According to ML-r2SCAN, AlNbMn2 in #69 has a magnetization of 0.750 T.
At the ML-r2SCAN+U level, rutile-type vanadium(II) fluoride shows a magnetization of 0.000 T.
At the ML-r2SCAN+U level, Mn4FeO5 in #82 shows a magnetization of 0.013 T.
According to ML-r2SCAN, NiSr2O4 in #64 has a magnetization of 0.119 T.
According to ML-r2SCAN, Ni3CuScZr3 in #25 has a magnetization of 0.036 T.
According to ML-r2SCAN, EuTbBPO6 in #72 (remark: 4f moments left out) has a magnetization of 0.692 T.
According to ML-r2SCAN, ScRuCu4 in P-4m2 has a magnetization of 0.059 T.
According to ML-r2SCAN+U, V3Ta2Li5O10 in #2 has a magnetization of 0.002 T.